Estimates for ideal, clean interfaces

P4/nmm AgLaOS(001) on P63/mmc MnTe(10-10) by ML-r2SCAN+rVV10 -> work of separation 0.72 J/m²
P4/mbm Hf3Ge2(100) on P63mc CdSe(10-10) by ML-r2SCAN+rVV10 (remark: this method failed a lab check: work of separation) -> work of separation 2.03 J/m²
film of platinum(111) on CaMg2Bi2(10-11) by ML-r2SCAN+rVV10 (remark: this method failed a lab check: work of separation) -> work of separation 2.07 J/m²
beryllium(0001)/C49-structured hafnium disilicide (101) interface by ML-r2SCAN+rVV10 (remark: this method has passed no lab check, and failed one on pairs that react) -> work of separation 2.19 J/m²
film of lanthanum fluorosulfide (001) on copper indium diselenide (110) by ML-r2SCAN+rVV10 -> work of separation 0.64 J/m²
film of InGaP2(100) [zincblende (110)] on magnesium aluminate (110) by ML-r2SCAN+rVV10 -> work of separation 1.15 J/m²
indium(101)/B-terminated rhenium diboride-structured rhenium diboride (0001) interface by ML-r2SCAN+rVV10 (remark: this method has passed no lab check, and failed one on pairs that react) -> work of separation 1.11 J/m²
film of ruthenium aluminide (110) on sodium iodide (100) by ML-r2SCAN+rVV10 (remark: this method failed a lab check: work of separation) -> work of separation 0.57 J/m²
R-3m BaGeF6(11-20) on R-3m RbLaS2(10-14) by ML-r2SCAN+rVV10 -> work of separation 0.38 J/m²
film of vanadium(100) on ZrPtGe(100) by ML-r2SCAN+rVV10 -> work of separation 3.77 J/m²
film of PrMg(110) on lithium(110) by ML-r2SCAN+rVV10 -> work of separation 1.16 J/m²
film of magnesium oxide (100) on KHoS2(10-14) by ML-r2SCAN+rVV10 -> work of separation 0.55 J/m²